Machine-learning estimates, not calculations

Crystal  Functional  Interfacial work of separation [J/m^2]
tetragonal NbAs(103) grown on bct In(001)  estimated r2SCAN+rVV10  1.36
I4/mmm VNi3(101) on P213 PdGa(110)  estimated r2SCAN+rVV10  3.81